cubic Li12MgZn12Se4Ge16 (#217), (100) surface | ML-DFT-r2SCAN | workfunction: 3.77 eV
rhombohedral La3ScO6 (#148) | ML-DFT-r2SCAN | direction-averaged coefficient of linear thermal expansion (CLTE) at 300 K: 7.7 10⁻⁶/K
monoclinic Na4WSe4S (#8) | ML-r2SCAN+rVV10 | K0: 19.4 GPa
GaAs1−xPx (x = 0.0625)/InAs heterostructure (substrate: In0.5Al0.5As(001)) | ML-HSE06+SOC (remark: this method failed a lab check) | conduction band offset (InAs relative to GaAs0.9375P0.0625): -0.42 eV